# Estimates from a network trained on simulations for known or invented materials

Calculations on a MnMg/HfO2 gate stack with ML-r²SCAN (remark: a learned potential made the glass; this method failed a lab check) yield an effective workfunction Φ_eff of 3.27 eV.

With ML-r²SCAN, we obtain for a (101) slab of TiV2W2 [P21/m] a specific surface energy of 2.85 J m⁻².

Calculations on Rb2SrBr4 [Cmce] with ML-HSE yield a high-frequency dielectric constant ε_∞ of 2.57.

With ML-HSE06 + spin-orbit coupling, we obtain for the Hg0.125Mg0.875S0.1875Se0.5Te0.3125/MgSe1−xTex (x = 0.1875) heterojunction (substrate: InP(001)) (remark: this method failed a lab check) a hole barrier from Hg0.125Mg0.875S0.1875Se0.5Te0.3125 into MgSe0.8125Te0.1875 of 0.33 eV.

Calculations on the BaxSr1−xTiO3 (x = 0.5)/Ba0.5Sr0.5Zr0.75Sn0.25O3 heterojunction (substrate: SrHf0.5Ti0.5O3(001)) with an ML model of a dielectric-dependent hybrid + spin-orbit coupling (remark: this method failed a lab check) yield an electron barrier from Ba0.5Sr0.5TiO3 into Ba0.5Sr0.5Zr0.75Sn0.25O3 of 2.03 eV.

Calculations on RbFeRh2O6 [R-3] with ML-r²SCAN+U yield a shear elastic modulus of 28.4 GPa.

Calculations on AlF3(01-12) (R-3c) with a MoSe2(0001) (P63/mmc) overlayer with ML-r²SCAN+rVV10 with HSE06 band edges yield a hole barrier from MoSe2 into AlF3 of 7.04 eV.

Calculations on Ti6Mn3Co5Pd2Ru4O30 [P21/c] with ML-r²SCAN+U yield a bulk modulus B_0 of 199 GPa.

Calculations on Ti3AlN(111) (Pm-3m)/Bi2Se3O10(110) (C2/c) with ML-r²SCAN+rVV10 with HSE06 band edges (remark: this method failed a lab check) yield an n-type Schottky barrier height of 1.56 eV.

With ML-GGA-PBEsol, we obtain for CaWO4 [C2] an E_form of -2.66 eV atom⁻¹.

With ML-HSE06 + spin-orbit coupling, we obtain for the InAs/In0.6875Al0.0625Ga0.25As0.75Sb0.25 heterojunction (substrate: InAs(001)) (remark: this method failed a lab check) a hole barrier from InAs into In0.6875Al0.0625Ga0.25As0.75Sb0.25 of -0.21 eV.

With ML-r²SCAN, we obtain for a single silver impurity atom in Zr [P63/mmc] an enthalpy of solution from the pure element of 0.29 eV.

With ML-r²SCAN, we obtain for La8Pt2Au [C2/m] an E_form of -0.62 eV atom⁻¹.

Calculations on La2Nb2O7 [Fd-3m] with ML-r²SCAN yield a free-carrier plasma frequency of 1.55 eV.

With ML-r²SCAN+rVV10, we obtain for Au(100) (Fm-3m)/CaSc2O4(001) (Pnma), coincidence cell 2 (remark: this method failed a lab check) an ideal work of separation of 1.01 J m⁻².

With ML-r²SCAN, we obtain for a crystalline Ru3AlC4/Al2O3 gate stack (remark: a learned potential made the glass; this method failed a lab check) an effective workfunction Φ_eff of 4.05 eV.

Calculations on a single copper impurity atom in bcc Cr with ML-r²SCAN yield an enthalpy of solution from the pure element of 0.90 eV.

Calculations on Ca in Rh at 500 K with ML-r²SCAN yield a free energy of solute segregation to grain boundaries of -1.25 eV.

Calculations on amorphous Al68Ni17Si15 oxide with ML-r²SCAN+rVV10 (remark: a learned potential made the glass) yield a formation energy per atom (E_form) of -2.99 eV atom⁻¹.

With ML-r²SCAN+rVV10, we obtain for amorphous Si0.75La0.21Ca0.04O1.86 (remark: a learned potential made the glass) a mass per unit volume of 3.31 g/cc.

With an ML model of the study of a defect (r²SCAN+rVV10, against HSE06's band edges, with one trapped carrier's self-interaction removed), we obtain for the Te_I defect in Li2AgI3 [C2/m] (remark: further charges may be stable) an E_f(defect) at E_F = (E_V + E_C)/2 for the most favorable chemical potentials of 0.47 eV.

With an ML model of a learned potential, we obtain for amorphous Sc0.55Si0.22Mg0.15Sr0.08O1.5 a density (d) of 3.52 g/cc.

With ML-r²SCAN, we obtain for Na(O2)2 [C2] a conduction-band effective mass of 9.8 m0.

With ML-r²SCAN, we obtain for amorphous Si57Al34Ti9 oxynitride with 21% N (remark: a learned potential made the glass) a formation energy per atom (ΔE_f) of -2.54 eV atom⁻¹.

Calculations on Ca2Zn2Bi3 [C2/m] with ML-r²SCAN+rVV10 yield a shear elastic modulus of 22.0 GPa.

With ML-HSE06 + spin-orbit coupling, we obtain for the Hg0.1875Cd0.8125S0.875Se0.125/HgxCd1−xS (x = 0.0625) heterojunction (substrate: GaSb(001)) (remark: this method failed a lab check) an electron barrier from Hg0.1875Cd0.8125S0.875Se0.125 into Hg0.0625Cd0.9375S of 0.18 eV.

With ML-HSE, we obtain for the La_Ba defect in BaCuScTe2Se [Cmcm] (remark: further charges may be stable) a trap level E_t − E_v (+/0) of 1.02 eV.

Calculations on amorphous H0.5N0.29Ni0.12Al0.09 (density 2.296 g/cm³) with ML-r²SCAN (remark: a learned potential made the glass) yield a static relative permittivity ε_r of 8.0.

With ML-HSE, we obtain for Cd9Ag6I8Br16 [C2/m] a predicted electronic band gap of 2.58 eV.

Calculations on Al2InCu3Hg6Ge3O15 [P1] with an ML model of an optimally tuned hybrid with spin-orbit coupling yield a predicted electronic band gap of 1.85 eV.

Calculations on Na7Tl7Pt4Se15S3 [C2/m] with ML-r²SCANh yield a static dielectric constant κ of 20.6.

Calculations on a (20-1) slab of Ba2Y6S15 [C2/m] (from the bulk band edges) with ML-HSE yield a VBM depth below vacuum of 5.52 eV.